Estimates, from a fitted model

For each compound: ML-estimated coefficient of thermal conductivity [W/(m K)]; ML-estimated fusion temperature [kelvin]; ML-estimated highest optical mode frequency [cm⁻¹]; ML-estimated formation enthalpy [eV/atom]; ML-estimated volume per atom [Å³]
PdCl (palladium(I) chloride): 5.7 723 324 -0.47 20.4
Ba2Sb2O7: 3.0 1830 764 -2.4 14.68
Bi4K4Ba3: 0.8 1194 130 -0.79 42.1
Sr5MnGe9Pb9O33: 1.4 1359 866 -2.0 16.02
RuN2 (ruthenium dinitride): 74 1519 895 0.26 8.64
BiCeSe2O: 0.8 1462 369 -1.8 23.7
Sn8Nd6Sr2O27: 2.5 2068 728 -2.8 13.32
TbLaO3: 2.2 2519 592 -3.8 15.37
F1.6Br0.4Xe: 1.0 401 515 -0.9 24.6
Sc2Te4O11: 1.7 1204 833 -1.9 14.66
MgBaSO: 2.7 1724 539 -2.5 20.2
BiZnCl2O: 0.8 872 587 -1.3 20.6
Rh3PrLa4O12: 1.9 2053 665 -2.7 13.28
As2Cr: 6.4 1324 319 -0.22 16.08
AgH: 3.5 696 1050 0.19 11.25
Ca3Mg4Ge7O21: 5.1 1666 882 -2.6 11.66
EuSbS: 3.2 1551 239 -1.6 27.1
MgZnGeO4: 4.7 1751 799 -2.3 11.73
CuCdO2: 6.2 1425 534 -1.0 11.74
Pna21 LiTe2Tm: 1.5 1570 219 -1.4 28.3
Mo4Fe2O11: 5.3 1488 816 -1.9 11.25
SnP2H8Cl6: 1.0 323 2208 -0.56 17.54
HfSe5: 3.4 972 280 -0.74 25.6
Zr3Ba4Te10: 0.50 1553 216 -1.5 34.7
In2SSe2: 1.5 1138 326 -0.66 27.3
Ni2CrTaO6 (No. 194): 4.2 2142 804 -2.2 10.17
LuBr3 (lutetium tribromide): 1.5 1227 209 -2.1 33.2
Nb3N5: 12 2077 806 -1.0 10.71
MoEu2O6: 4.2 1813 810 -3.0 13.20
HYW2O8: 2.9 1469 1440 -2.5 11.79
Mo3Tl2O10: 1.5 918 952 -1.8 16.10
InSiSe3: 1.3 1055 535 -0.59 25.1